Surrogate-model predictions for real and hypothetical materials (not first-principles results)

1. Ba6Zn3Co14As9Pb2 in Fmm2: ML-r2SCAN meta-GGA permittivity at 633 nm (ε2) 15.8
2. hexagonal MoTe2(0001) covered by cubic CdF2(111): ML-r2SCAN+rVV10 with HSE06 band edges conduction offset (film less substrate) -0.04 eV